ML-r2SCAN predicts that Ca$_{2}$CuZnSn$_{2}$ (P$\bar{6}$m2) has an ω$_{p}$,max of 4.2 eV.
ML-r2SCAN predicts that Mg$_{4}$Sc$_{8}$Zn$_{3}$Fe (P4/mmm) has a mean-field transition temperature T$_{MF}$ of 479 K.
ML-r2SCAN gives ScHfIr2 (I4/mmm) a volume per atom of 17 Å3/atom.
ML-r2SCAN predicts that a neutral Mo monovacancy (V$_{\mathrm{Mo}}$) in MoSn$_{2}$ (I4/mmm) (in the molybdenum-rich limit) has a formation energy of the unrelaxed defect of 1.4 eV.